| crystal | functional | remark | reversible work per unit area to separate the interface into two free surfaces [J/m²] |
|---|---|---|---|
| Pd(111)/NiSi(210) stack | ML-r2SCAN+rVV10 | this method failed a lab check | 3.96 |